Calculated results with some random noise added

approximate HSE06 run on wurtzite GaN, F at a N site next to a Zn atom occupying a Ga site finished: energy of the +1/-1 transition above the valence band top = 3.09 eV
approximate HSE06 run on HfZrO4 in Pc, nearest-neighbour configuration of Al at a site normally held by Zr and W substituting for Hf, an ordered alloy finished: ε(0/-1) referenced to the valence band edge = 4.36 eV
approximate HSE06 run on zinc-blende GaAs, Cu on the Ga site next to Si on the Ga site finished: ε(0/-1) − E_V = 0.17 eV
approximate HSE06 run on monoclinic HfO2, Ca on Hf's site next to Zr on Hf's site (remark: the host may rearrange around Ca_Hf–Zr_Hf(0)) finished: 0/-2 thermodynamic level (from VBM) = 1.36 eV
approximate HSE06 run on sapphire (Al2O3), Ti on the Al site next to Zn at an Al site finished: thermodynamic +1/0 level above the valence band = 0.64 eV
approximate HSE06 run on α-quartz SiO2, interstitial K beside a S atom occupying an O site (remark: S_O–K_i(+2) is lower with its parts further apart; S_O–K_i(+1) is lower with its parts further apart) finished: ε(+2/+1) − E_V = 0.61 eV
approximate HSE06 run on c-Si, P in place of one Si atom beside Au on the Si site finished: ε(+1/0) above the valence band maximum = -0.2 eV
approximate HSE06 run on 4H-SiC in P63mc, magnesium substituting for silicon paired with a carbon interstitial (remark: Mg_Si–C_i can rearrange into a lower defect) finished: location of ε(-1/-2) above the valence band edge = 2.44 eV
approximate HSE06 run on wurtzite AlN in P63mc, nearest-neighbour pair of an empty Al lattice site and Y on the Al sublattice (remark: Y_Al–v_Al(+1) can rearrange into a lower defect; Y_Al–v_Al can rearrange into a lower defect; the host may rearrange around Y_Al–v_Al(+1)) finished: thermodynamic +1/0 level above the valence band = 0.62 eV